Approximate values from a learned model:

With ML-r2SCAN meta-GGA, we obtain for the Ru3Hf/amorphous ZrO2 interface (remark: a learned potential made the glass; this method failed a lab check) an effective work function of 4.2 eV.

With ML-r2SCAN meta-GGA, we obtain for the Hf3Sb/amorphous Al2O3 interface, with 7 O/nm² at the interface (remark: a learned potential made the glass; this method failed a lab check) an effective work function of 3.7 eV.

With ML-r2SCAN meta-GGA, we obtain for the crystalline Pt3Sc/amorphous Al2O3 interface (remark: a learned potential made the glass; this method failed a lab check) an effective work function of 4.7 eV.

With ML-r2SCAN meta-GGA, we obtain for the largely disordered SrZr/amorphous HfO2 interface (remark: a learned potential made the glass; this method failed a lab check) an effective work function of 3.3 eV.

Calculations on crystalline NbAlN2 on amorphous HfO2 with ML-r2SCAN meta-GGA (remark: a learned potential made the glass; this method failed a lab check) yield an effective work function of 3.9 eV.

Calculations on OsAl on amorphous SiO2 with ML-r2SCAN meta-GGA (remark: a learned potential made the glass; this method failed a lab check) yield an effective work function of 4.0 eV.

Calculations on the crystalline RuNb/amorphous Al2O3 interface with ML-r2SCAN meta-GGA (remark: a learned potential made the glass; this method failed a lab check) yield an effective work function of 4.3 eV.

Calculations on the crystalline Mo3TiN4/amorphous ZrO2 interface with ML-r2SCAN meta-GGA (remark: a learned potential made the glass; this method failed a lab check) yield an effective work function of 3.8 eV.